{"compound": "Mg3ZnSe4", "space_group": "P-43m", "system": "Fe-on-Mg substitution", "method": "ML-HSE06", "remark": "further charges may be stable", "(0/+) donor level above the valence band [eV]": 0.9}
{"compound": "MgCd2Se2S", "space_group": "Cmc2_1", "system": "Gd-on-Cd substitution", "method": "ML-r2SCAN+rVV10 with HSE06 band edges", "remark": "further charges may be stable; 4f levels left out", "(0/+) donor level above the valence band [eV]": 2.5}
{"compound": "MgZnSeS", "space_group": "P3m1", "system": "vanadium-on-Mg substitution", "method": "ML-r2SCAN with HSE06 band edges", "remark": "further charges may be stable", "(0/+) donor level above the valence band [eV]": 1.9}
{"compound": "double perovskite Ba2InSbO6", "system": "Sn-on-In substitution", "method": "ML-DD-RSH-CAM", "remark": "further charges may be stable", "(0/+) donor level above the valence band [eV]": 3.8}
{"compound": "AgIn2AsS2", "space_group": "I-4m2", "system": "I-on-S substitution", "method": "ML-HSE06", "remark": "further charges may be stable", "(0/+) donor level above the valence band [eV]": 0.8}
{"compound": "Li2Ga2Te3Se", "space_group": "C2", "system": "Cl-on-Te substitution", "method": "ML-r2SCAN+rVV10 with HSE06 band edges", "remark": "further charges may be stable", "(0/+) donor level above the valence band [eV]": 1.6}
{"compound": "GeTeO5", "space_group": "P2_1", "system": "H interstitial defect", "method": "ML-r2SCAN with HSE06 band edges", "remark": "further charges may be stable", "(0/+) donor level above the valence band [eV]": 3.1}
{"compound": "CaSc2TiO6", "space_group": "R3", "system": "Ni-on-Sc substitution", "method": "ML-HSE06", "remark": "further charges may be stable", "(0/+) donor level above the valence band [eV]": 1.3}
{"compound": "YF3", "space_group": "Pm-3m", "system": "Li interstitial defect", "method": "ML-DD-RSH-CAM", "remark": "further charges may be stable", "(0/+) donor level above the valence band [eV]": 9.0}
{"compound": "Nb2O5", "space_group": "P2_1", "system": "Nb vacancy", "method": "ML-r2SCAN with HSE06 band edges", "remark": "further charges may be stable", "(0/+) donor level above the valence band [eV]": 1.1}
{"compound": "Cs3OCl", "space_group": "P6_3/mmc", "system": "O vacancy", "method": "ML-PBE0", "remark": "further charges may be stable", "(0/+) donor level above the valence band [eV]": 2.9}
{"compound": "Al2S3", "space_group": "Cc", "system": "F-on-S substitution", "method": "ML-r2SCAN with HSE06 band edges", "remark": "further charges may be stable", "(0/+) donor level above the valence band [eV]": 2.4}
{"compound": "CaInF5", "space_group": "C2/c", "system": "La on Ca's site", "method": "ML-r2SCAN with HSE06 band edges", "remark": "further charges may be stable", "(0/+) donor level above the valence band [eV]": 5.9}
{"compound": "Au2O3", "space_group": "Fdd2", "system": "H interstitial defect", "method": "ML-HSE06", "remark": "further charges may be stable", "(0/+) donor level above the valence band [eV]": 1.9}
{"compound": "GeAs2O5", "space_group": "Pnma", "system": "Pt-on-Ge substitution", "method": "ML-HSE06", "remark": "further charges may be stable", "(0/+) donor level above the valence band [eV]": 0.9}
{"compound": "Ga2SiS", "space_group": "I-42d", "system": "S-on-Ga antisite defect", "method": "ML-HSE06", "remark": "further charges may be stable", "(0/+) donor level above the valence band [eV]": 0.2}
{"compound": "Mg3TeO6", "space_group": "R-3", "system": "Bi on O's site", "method": "ML-HSE06", "remark": "further charges may be stable", "(0/+) donor level above the valence band [eV]": 3.4}
{"compound": "Ho2SbAsS4O4", "space_group": "P4/mnc", "system": "interstitial Ho", "method": "ML-r2SCAN with HSE06 band edges", "remark": "further charges may be stable; 4f levels left out", "(0/+) donor level above the valence band [eV]": 1.8}
{"compound": "AlAs", "space_group": "F-43m", "system": "Ho-on-Al substitution", "method": "ML-HSE06", "remark": "further charges may be stable; 4f levels left out", "(0/+) donor level above the valence band [eV]": 0.0}
{"compound": "Li2GeSiS4", "space_group": "Pmn2_1", "system": "vanadium-on-Li substitution", "method": "ML-r2SCAN+rVV10 with HSE06 band edges", "remark": "further charges may be stable", "(0/+) donor level above the valence band [eV]": 2.1}
{"compound": "SiS2", "space_group": "I-42d", "system": "P-on-Si substitution", "method": "ML-r2SCAN with HSE06 band edges", "remark": "further charges may be stable", "(0/+) donor level above the valence band [eV]": 2.7}
{"compound": "GeO2", "space_group": "P4_2/mnm", "system": "N-on-O substitution", "method": "ML-HSE06", "remark": "further charges may be stable", "(0/+) donor level above the valence band [eV]": 0.1}
{"compound": "Tb3ONSe2", "space_group": "C2/m", "system": "C on N's site", "method": "ML-HSE06", "remark": "further charges may be stable; 4f levels left out", "(0/+) donor level above the valence band [eV]": 0.9}
{"compound": "HfSnS3", "space_group": "Pnma", "system": "Sb-on-Sn substitution", "method": "ML-HSE06", "remark": "further charges may be stable", "(0/+) donor level above the valence band [eV]": 1.5}
{"compound": "La3AgSiSe7", "space_group": "P63", "system": "Zr on La's site", "method": "ML-DD-RSH-CAM", "remark": "further charges may be stable", "(0/+) donor level above the valence band [eV]": 1.9}
{"compound": "CaB4S7", "space_group": "Pmn21", "system": "Tb on Ca's site", "method": "ML-HSE06", "remark": "further charges may be stable; 4f levels left out", "(0/+) donor level above the valence band [eV]": 3.0}
{"compound": "SrY2Si3O10", "space_group": "P-1", "system": "C-on-O substitution", "method": "ML-HSE06", "remark": "further charges may be stable", "(0/+) donor level above the valence band [eV]": 3.2}
{"compound": "Ba2CaAl2As4", "space_group": "C2/m", "system": "Y-on-Ca substitution", "method": "ML-HSE06", "remark": "further charges may be stable", "(0/+) donor level above the valence band [eV]": 0.8}
{"compound": "In2TiO5", "space_group": "Pnma", "system": "V on Ti's site", "method": "ML-r2SCAN with HSE06 band edges", "remark": "further charges may be stable", "(0/+) donor level above the valence band [eV]": 2.8}
{"compound": "HfTi2Pb9O24", "space_group": "P2", "system": "F-on-O substitution", "method": "ML-r2SCAN with HSE06 band edges", "remark": "further charges may be stable", "(0/+) donor level above the valence band [eV]": 1.8}
{"compound": "Ca6Sb2AsP", "space_group": "P2_1/c", "system": "Sb-on-As antisite defect", "method": "ML-DD-RSH-CAM", "remark": "further charges may be stable", "(0/+) donor level above the valence band [eV]": 0.1}
{"compound": "AgZn2GaS4", "space_group": "I-42m", "system": "Zn on Ag's site", "method": "ML-r2SCAN with HSE06 band edges", "remark": "further charges may be stable", "(0/+) donor level above the valence band [eV]": 2.7}